# Machine-learning estimates for real and hypothetical materials (not first-principles results)

intermetallic YHf21In12Ir29 [Fmm2]; ML-DFT-r2SCAN; estimated band gap: 0.0 eV
YPd3/zinc oxide (000-1); ML-r²SCAN with HSE06 band edges (remark: this method failed a lab check); electron barrier: 0.0 eV
P-3c1 Mg4Nb2O9 (0001) on top of Fd-3m YNi2 (111), lattice match 3; ML-r²SCAN+rVV10 (remark: this method failed a lab check); work of separation: 2.8 J/m²
barium chromium zirconium oxide Ba3Cr2ZrO9 [C2]; ML-r²SCAN+U+rVV10; bulk modulus: 162 GPa
intermetallic Pd2Pt9Au [P4/mmm]; ML-DFT-r2SCAN; plasma frequency: 5.9 eV
strontium vanadium nitride Sr5VN5 [Pbcm]; ML-DFT-r2SCAN; static dielectric constant: 17
Cs2MgGeS2Se2 [P-421m]; ML-DFT-r2SCAN; electronic permittivity by r2SCAN: 4.0
amorphous Mo86Zr14 oxide; ML-DFT-r2SCAN (remark: a learned potential made the glass); static dielectric constant: 13
silver cobalt oxide AgCoO2 [Cmcm], T = 300 K; ML-DFT-r2SCAN; isotopically pure lattice thermal conductivity: 48 W/(m K)
CsKC4N6 [C2/c], V(N), under the most favorable growth conditions for the defect; ML-r²SCAN with HSE06 band edges (remark: further charges may be stable); formation energy with Fermi level in mid gap: 1.7 eV
lanthanum oxide (0001)/rhodium (001) interface; ML-r²SCAN+rVV10 with HSE06 band edges; electron barrier: 2.5 eV
La3CAu [Cmcm]; ML-r²SCAN+rVV10; bulk modulus: 53 GPa
LiYbP4O12 [Cmce]; ML-DFT-r2SCAN; electronic permittivity: 2.6
scandium chromium sulfide ScCrS3 [P6322]; ML-r²SCAN+rVV10; shear modulus: 50 GPa
barium gallium antimonide Ba3GaSb3 [Cmce]; ML-r²SCAN+rVV10; mean electron effective mass: 0.5 m_e
single-layer germanium selenide contacted by zinc (10-10); ML-r²SCAN+rVV10; unrelaxed work of separation: 0.6 J/m²
Im-3m Mo(110) on Fddd Ag2SeO4(011); ML-r²SCAN+rVV10 (remark: this method failed a lab check); work of separation: 3.6 J/m²
TaMoN/AlGaN2 (10-10); ML-r²SCAN with HSE06 band edges (remark: this method failed a lab check); electron barrier: 1.6 eV
sodium tantalum nitride Na6TaN5 [P63/mcm], T = 300 K; ML-DFT-r2SCAN; isotopically pure lattice thermal conductivity: 2.9 W/(m K)
Ga5Se8 [F-43m]; ML-DFT-HSE06; estimated band gap: 0.0 eV
amorphous Se0.42Zn0.34Sb0.24; ML-r²SCAN+rVV10 (remark: a learned potential made the glass); density: 5.3 g/cm³
P-3m1 magnesium bromide (0001)/Fd-3m cobalt aluminate (100) heterojunction; ML-r²SCAN+rVV10 with HSE06 band edges; valence offset (film less substrate): -0.6 eV
amorphous S0.52As0.29Ga0.07Ge0.06Sb0.06; ML-r²SCAN+D3 (remark: a learned potential made the glass); estimated gap without tail states: 1.8 eV
P-6m2 molybdenum phosphide (10-10)/F-43m indium antimonide (100); ML-r²SCAN+rVV10 with HSE06 band edges (remark: this method failed a lab check); electron barrier: 0.0 eV